Estimates, from a fitted model

compound | ML-estimated band gap [eV]
SrLi2SiS4: 4.34
Li2SeS2O6: 4.78
Bi3.36La0.33Se8Sn0.67Sr1.64: 0.62
ZnLi2SiSe4: 3.08
Na2ZnSnSe4: 2.05
Rb2Sc2TeS5: 1.89
LiY(W2O5)2: 1.14
Tb4Zn3O10: 3.98
Sb1.84Bi0.16Se3: 1.03
Mg2TaN3 (space group P63mc): 2.47
TmAgSe2: 1.78
Li4.3Ga0.7SeO6: 4.85
CsBi2H5Br2O5: 3.36
Zn0.7S0.5Ga0.5P0.3: 2.08
Sr0.05Ca0.95SiO3: 7.28
SmMg3Fe4O12: 1.25
Cu2HgGeTiSe3: 0.92
BaGa2Cu2Sb2P2: 0.42
Na6CdCo3Ge6Te19: 0.90
Sr3Ge(SbS4)2: 1.90
EuNdMnO4: 2.24
Ga2BiSe4: 1.40
Tl0.95Ag0.05TmS2 (space group R-3m): 2.01
Sn0.96Ga0.04S: 1.12
Ga2SiNiS6: 1.90
KFeI3: 2.49
Y0.8Pr0.2TiO3: 1.05
ScAgSnS4: 1.46
Mg0.9Sn0.1S (space group Fm-3m): 3.82
TlCr5O8 (space group C2/m): 2.24
Ag2HgGeTe4: 0.39
KInSn0.75Ge0.25S4: 2.64